Approximate values from a learned model for possibly hypothetical materials:

crystal  symmetry  case  theory  WF [eV]
USnS  P4/nmm  (100) surface  ML-r²SCAN  3.9